Provenance: each value below was estimated by a machine-learned model emulating the named method, and none was calculated or measured. Some random noise has been added.

According to ML-estimated hybrid DFT (HSE06), the association energy (positive = bound) for neutral defects for the V<sub>Si</sub>-Ni<sub>i</sub> associate in zinc-blende SiGe (an ordered alloy) equals 3.4 eV.
System: the Nb(110)-on-MoO₂(010) interface carrying Ti at a dose of 4.3e14 cm^-2 (remark: not checked against measurements); functional: ML-estimated DFT (r2SCAN); relaxed adhesion energy (work per area to split the interface, minimized over which surface keeps the impurity): about 3.47 J/m².
Q: What is the ML-estimated hybrid DFT (HSE06) neutral-state binding energy for the Co_W substitutional defect adjacent to a single Hf adatom in monolayer WSe₂? A: 3.8 eV.
Turning to a vacancy whose nearest neighbours include one Se and one P in α-germanium, the ML-estimated hybrid DFT (HSE06) cluster binding energy (isolated neutral vacancy and dopants minus the neutral cluster) amounts to 3.6 eV.
What does ML-estimated hybrid DFT (HSE06) give for the E<sub>bind</sub> (positive means attraction) for neutral defects of the As-Ti pair (As<sub>N</sub>–Ti<sub>i</sub>) in wurtzite AlN (No. 186)? 1.5 eV.
ML-estimated hybrid DFT (HSE06) binding energy of the complex for neutral defects (energy released on pairing) for an aluminum–manganese defect pair (AlGe–MnGe) in zinc-blende SiGe (compositionally ordered alloy): 0.8 eV.
The ML-estimated DFT (r2SCAN) value of the work of adhesion (energy per area to part the interface into relaxed surfaces, leaving the impurity where the energy is lower) for Co(0001) in contact with Li₃PO₄(110) across an interface containing 0.62 ML of C (remark: not checked against measurements) is 0.3 J/m².
We consider tetragonal zirconia-structured HfO₂(101) coated with Os(0001), with S impurities at 1.3e15 cm⁻² at the boundary (remark: this method failed a lab check: a work of adhesion's change between two substrates), for which the ML-estimated r2SCAN+rVV10 relaxed interfacial work of separation is 0.5 J/m².
The ML-estimated DFT (r2SCAN) functional places the segregation energy per atom (most stable interface position minus a position inside the semiconductor) for interstitial B sitting between the LaNi₃ (relaxed from COD 1539220) film and the Si(111) surface (remark: an idealized interface) at about -3.7 eV.
The ML-estimated hybrid DFT (HSE06) result for the binding energy (positive if they attract) (between neutral defects) of Se on O's site next to interstitial Pd in cubic Y2O3 (Ia-3) is about 0.66 eV.
Evaluating the association energy (energy released on pairing) for neutral pair from neutral constituents for the Mg_{Cd}–Zn_{Cd} pair in zinc-blende CdTe (F4̄3m) with ML-estimated hybrid DFT (HSE06) gives 0.34 eV.
The entry for RuAl(110) deposited over 8.4e14 S atoms per square centimetre on CaF₂(110) (remark: this method failed a lab check: a work of adhesion's change between two substrates) records the ML-estimated r2SCAN+rVV10 relaxed work of separation (impurity left on the energetically preferred surface) as 0.29 J/m².
The ML-estimated hybrid DFT (HSE06) prediction for the binding energy (positive if they attract) (between neutral defects) of the Ag_{Sn}-Coᵢ associate in cassiterite (SnO₂) is 3.4 eV.
The film-substrate work of separation (including relaxation, with the impurity remaining on the surface where it is more stable) obtained with ML-estimated r2SCAN+rVV10 for the Sr(001)-on-BaO-terminated BaZrO₃(001) interface carrying an amount of C equivalent to 1.81 ML (remark: this method failed a lab check: a work of adhesion's change between two substrates) is 0.7 J/m².
We report the ML-estimated DFT (r2SCAN) work of separation after relaxation for an interface holding Cl at 7.7 atoms per nm² between Sn(100) and AlF₃(11-20) (remark: not checked against measurements) as 0.19 J/m².
ML-estimated r2SCAN+rVV10 puts the work of adhesion (energy per area to part the interface into relaxed surfaces, leaving the impurity where the energy is lower) for an overlayer of Au(001) on LiTaO₃(10-10) with C at a coverage of 0.53 ML at the buried interface (remark: this method failed a lab check: a work of adhesion's change between two substrates) at 0.57 J/m².
With exchange and correlation described by ML-estimated hybrid DFT (HSE06), the binding energy for neutral defects (positive means attraction) for a Hf–Mo defect pair (Hf_Ga–Mo_i) in beta-gallium oxide (C2/m) is -0.46 eV.
With exchange and correlation described by ML-estimated DFT (r2SCAN), the energy of segregation (dopant at the optimal interface site minus dopant in the semiconductor) for the HfN/Si(001) heterointerface hosting the Ga_Si substitutional defect (remark: an idealized interface) is -0.61 eV.
